ML-r²SCAN+rVV10 shifted to the HSE06 gap predicts that C11H5AuCl2F5Fr (P-1) has an absorption coefficient at 589 nm from direct transitions of 0.0 per μm.

ML-r²SCAN+rVV10 shifted to the HSE06 gap gives C32H36I2N4O4Ru (P-1) an absorption coefficient at 589 nm from direct transitions of 0.0 per μm.

ML-r²SCAN shifted to the HSE06 gap predicts that Na5YO4 (P2/m) has an absorption coefficient at 589 nm from direct transitions of 0.0 per μm.

ML-r²SCAN shifted to the HSE06 gap predicts that K3(B12H12)Br (R-3m) has an absorption coefficient at 589 nm from direct transitions of 0.0 per μm.

ML-r²SCAN+U shifted to the HSE06 gap gives Ca3In3Ga9WO24 (P-1) an absorption coefficient at 589 nm from direct transitions of 0.0 per μm.

ML-r²SCAN+rVV10 shifted to the HSE06 gap predicts that C13H11BF2Zr2O (P-1) has an absorption coefficient at 589 nm from direct transitions of 0.0 per μm.

ML-r²SCAN shifted to the HSE06 gap predicts that RaCaRuO6 (P312) has an absorption coefficient at 589 nm from direct transitions of 4.2 per μm.

ML-r²SCAN shifted to the HSE06 gap predicts that CaAuF6 (P-1) has an absorption coefficient at 589 nm from direct transitions of 0.0 per μm.